Estimated by a model fitted to DFT

{"formula": "Cmcm CaAg(111) on I-42d AgGaTe2(103)", "xc": "surrogate r2SCAN+rVV10", "remark": "this method failed a lab check: work of separation", "work of separation [J/m²]": 1.4}
{"formula": "body-centered tetragonal In(110) on cubic ScPt₃(111)", "xc": "surrogate r2SCAN+rVV10", "work of separation [J/m²]": 2.66}